# Properties predicted by machine learning for possibly hypothetical materials (not simulated directly)

With ML-DFT-r2SCAN, we obtain for CaGe2 (space group I41/amd) an elastic constant (C44) of 25.6 GPa.